Provenance: each value below was estimated by a machine-learned model emulating the named method, and none was calculated or measured. Some random noise has been added.

For the Co_Si substitutional defect immediately neighbouring P occupying one Si site in Si, the surrogate HSE06 neutral binding energy (referenced to the two isolated neutral defects, positive if pairing is favoured) is about 2.1 eV.
The pair stabilization energy (energy saved by combining two neutral defects into a neutral complex) obtained with surrogate HSE06 for a pair of adjacent defects in α-Al2O3 comprising Pt on the Al sublattice and a single N atom replacing O is about 1.5 eV.
For Na at an interstitial site in the first coordination shell of substitutional Ca in Si, the surrogate HSE06 pair binding energy (neutral charge states, negative if unbound) is 2.2 eV.
For the segregation energy (best interface site versus semiconductor bulk, negative values favour pile-up) of the ZrAg/Si(001) interface with an interstitial Zn atom (remark: an idealized interface), surrogate r2SCAN yields -2.8 eV.
Based on surrogate HSE06, the association energy (energy released on pairing, with all species neutral) for the Ni_Si substitutional defect next to the Mo-on-Si substitution in Si is estimated at 1.0 eV.
For the Mn_i defect held at a vacancy decorated with three Ge on adjacent substitutional sites in Si (Fd-3m), the surrogate HSE06 interstitial detachment energy (cost of moving the added interstitial far from the cluster, all species neutral) is 3.00 eV.
Surrogate HSE06 pairing energy (isolated neutral defects minus neutral pair, positive if bound) for Bi substituting for Mo in the first coordination shell of substitutional Co on the Mo site in monolayer MoS2: about 1.1 eV.
For the interface segregation energy (referenced to the dopant inside the semiconductor, negative if the best interface site attracts it) for Sb on a host lattice site in the interfacial region of Zr2Si/Si(111) (remark: an idealized interface), the surrogate r2SCAN value is -0.7 eV.
In surrogate r2SCAN+rVV10, the relaxed separation work associated with the Cr(110)/MnP-type NiGe(210) stack with Ti at a dose of 7.0e14 cm^-2 between the layers (remark: this method has passed no lab check, and failed one on pairs that react) is 4.0 J/m².
